Machine-learning estimates, not calculations

low quartz (silica), B_Si-O_i complex by ML-HSE06 hybrid DFT (remark: shallow levels aren't counted) -> transition level above valence band (+1/0) 1.23 eV
rhombohedral lanthanum aluminate, Li_La-Si_La complex by ML-estimated HSE06 hybrid DFT (remark: shallow levels aren't counted) -> transition level above valence band (+1/-1) 0.72 eV
theta-alumina, Cu_Al-Hf_Al complex by ML-estimated HSE06 hybrid DFT (remark: shallow levels aren't counted) -> transition level above valence band (-2/-3) 6.53 eV
ordered Hf0.5Zr0.5O2 (space group Pc), Zn_Hf-V_Zr complex, an ordered alloy by ML-estimated HSE06 hybrid DFT (remark: shallow levels aren't counted) -> transition level above valence band (0/-1) 1.3 eV
zinc-blende Si0.5Ge0.5, V_Ge-Cr_i complex, an ordered alloy by ML-estimated HSE06 hybrid DFT (remark: shallow levels aren't counted) -> transition level above valence band (+1/0) 0.01 eV
wurtzite ZnO (space group P63mc), Ag on Zn's site next to interstitial Ni by ML-HSE06 hybrid DFT (remark: shallow levels aren't counted) -> transition level above valence band (+1/0) 1.41 eV
monoclinic gallium oxide, Nb_Ga-H_i complex by ML-predicted HSE06 hybrid DFT (remark: shallow levels aren't counted) -> transition level above valence band (+3/+2) 2.5 eV
polar orthorhombic hafnium oxide (space group Pca21), As_Hf-V_O complex by estimated HSE06 hybrid DFT (remark: shallow levels aren't counted) -> transition level above valence band (-1/-3) 4.73 eV
cubic scandium oxide, Re_Sc-Cu_i complex by estimated HSE06 hybrid DFT (remark: shallow levels aren't counted) -> transition level above valence band (0/-1) 4.84 eV
IGZO (space group P2/m), Ca_Ga-Sr_Ga complex, an ordered alloy by surrogate HSE06 hybrid DFT (remark: shallow levels aren't counted) -> transition level above valence band (-1/-2) 1.22 eV
cubic yttrium oxide, P_O-V_O complex by ML-estimated HSE06 hybrid DFT (remark: shallow levels aren't counted) -> transition level above valence band (+7/+5) 1.16 eV
2H-molybdenum disulfide, Be_Mo-Hf_Mo complex by estimated HSE06 hybrid DFT (remark: shallow levels aren't counted) -> transition level above valence band (0/-1) 0.01 eV